Predictions of a model fitted to DFT (not calculations):

Formula & Space group & System & Functional & Remark & Result \\
\hline
Ti$_4$CrSb$_2$ & No. 140 & - & ML-r2SCAN meta-GGA & - & ΔH$_f$ -0.39 eV per atom \\
C8H14ClN3O4 & P-1 & - & ML-HSE06+D3 & - & estimated band-gap energy 4.44 eV \\
Ag2ScAlSe2S2 & No. 5 & - & ML-r2SCAN meta-GGA & - & static dielectric constant ε$_0$ 8.9 \\
K$_2$VBr$_4$Cl$_2$ & No. 69 & - & ML-r2SCAN+U+rVV10 & - & ΔH$_f$ -1.47 eV per atom \\
Cd$_7$GaP$_{16}$ & No. 1 & temperature: 300 & ML-r2SCAN meta-GGA & - & average LTC at room temperature excluding isotope scattering, from r2SCAN Boltzmann transport calculations 3.9 W/m·K \\
NaCdSI & No. 51 & interstitial sodium diffusion, ion charge: 1, path: the easiest & ML-r2SCAN+rVV10 on a learned potential's paths & - & migration barrier 0.15 eV \\
SiO$_2$/HfO$_2$ (amorphous, oxide dipole layer with V/Rb = 75/25) & - & - & ML-r2SCAN meta-GGA & a learned potential made the glass; this method failed a lab check; the HfO2 is largely crystalline & threshold voltage shift -0.885 V \\
Al$_2$Te$_3$ in bilayer form & - & - & ML-r2SCAN+rVV10 & this method failed a lab check & reversible work of separation per unit interface area 0.221 J m⁻² \\
Ru2Si on BeTe(001) & - & - & ML-r2SCAN meta-GGA & - & specific interface energy γ$_i$ 1.36 J m⁻² \\
K$_3$Cr(OH)$_6$ & No. 2 & - & ML-r2SCAN+U & - & m$_h$ 37 m0 \\
Bi$_2$AsSn & No. 166 & - & ML-PBEsol + spin-orbit coupling & - & electron-phonon resistivity at 300 K 19.7 uOhm cm \\
amorphous Sb28Si8Se39S25 & - & - & ML-r2SCAN+D3 & a learned potential made the glass & form. energy -0.28 eV per atom \\
LaTeF & P4/nmm & neutral F vacancy, F-rich & ML-r2SCAN meta-GGA & - & defect formation energy 6.28 eV \\
ordered Sn$_{0.2}$Ge$_{0.4}$Si$_{0.4}$ & No. 12 & (20$\bar{1}$) surface plane & an ML model of the study of adsorption in HSE06+D4 (starting from r2SCAN's structures) & - & adsorption energy ΔE_H calculated with HSE06+D4 -0.30 eV \\
CaGa$_4$O$_7$(110) [C2/c] with a HfGe$_2$(001) [Cmcm] overlayer & - & - & ML-r2SCAN+rVV10 with HSE06 band edges & this method failed a lab check & barrier height Φ$_{Bn}$ 0.67 eV \\
P-3m1 TiS2(0001) on P3221 SiO2(10-11), fit 2 & - & - & ML-r2SCAN+rVV10 with HSE06 band edges & - & VBO (TiS$_2$ − SiO$_2$) 3.96 eV \\
ordered GeSe$_{0.75}$S$_{0.25}$ & No. 31 & (110) surface plane & an ML model of the study of adsorption in HSE06 (starting from r2SCAN+rVV10's structures) & - & E$_{ad}$ of S using HSE06 0.53 eV \\
Bi$_2$In$_4$S$_9$(001) [P2$_1$/m] covered by BAs(110) [F$\bar{4}$3m] & - & - & ML-r2SCAN+rVV10 with HSE06 band edges & - & VBO (BAs − Bi$_2$In$_4$S$_9$) 1.48 eV \\
Ti$_2$B$_3$ & No. 194 & - & ML-r2SCAN meta-GGA & - & electron-phonon resistivity at 300 K 9.4 uOhm cm \\
Ru(0001) contact to single-layer WS$_2$ & - & - & ML-r2SCAN+rVV10 with HSE06 band edges & this method failed a lab check & barrier height Φ$_{Bn}$ 0.78 eV \\
CsPt$_2$Ga & No. 122 & - & ML-GW (G0W0 from r2SCAN) & - & estimated band-gap energy 0.65 eV \\
CaSr$_5$Ta$_2$O$_2$N$_6$ & No. 1 & - & ML-r2SCAN meta-GGA & - & electronic dielectric constant 4.96 \\
Ca$_2$InS$_4$ & No. 2 & (11$\bar{1}$) surface plane, from the bulk band edges & ML-HSE06 hybrid DFT & - & ionisation energy 5.79 eV \\
Zr$_{11}$Sb$_5$ & No. 97 & (103) surface plane & ML-RPBE & - & adsorption energy of atomic hydrogen at the GGA-RPBE level -1.14 eV \\
amorphous HfO$_2$/crystalline Ti$_3$HfN$_4$ interface & - & - & ML-r2SCAN meta-GGA & a learned potential made the glass; this method failed a lab check & effective metal work function 3.61 eV \\
V$_4$AgGaC$_2$ & No. 187 & - & ML-r2SCAN meta-GGA & - & B$_0$ 178 GPa \\
Sr$_2$YAlO$_5$ & No. 4 & - & ML-HSE06 hybrid DFT & - & electronic dielectric constant 3.23 \\
Cr$_2$AlB$_2$ & No. 127 & - & ML-r2SCAN meta-GGA & - & ΔH$_f$ -0.39 eV per atom \\
Mg$_2$ZnTe$_3$ & No. 44 & - & ML-r2SCAN meta-GGA & - & high-frequency dielectric constant ε$_∞$ (r2SCAN) 5.76 \\
amorphous Zn47In31Ga15Sn7 oxide & - & - & ML-r2SCAN+rVV10 & a learned potential made the glass & energy of formation from the elements -1.72 eV per atom \\
Ta$_2$Se contact to single-layer BiOCl & - & - & ML-r2SCAN+rVV10 with HSE06 band edges & this method failed a lab check & barrier height Φ$_{Bn}$ -0.29 eV \\
Ni3Ir on amorphous ZrO2 with 4.5 O/nm² between them & - & - & ML-r2SCAN meta-GGA & a learned potential made the glass & unrelaxed interfacial separation energy per unit area 2.57 J m⁻² \\